# Output of a DFT surrogate for known or invented materials

a-Si28Ge15S57 by ML-r2SCAN+rVV10 (remark: a learned potential made the glass) -> Young's modulus E 18.7 GPa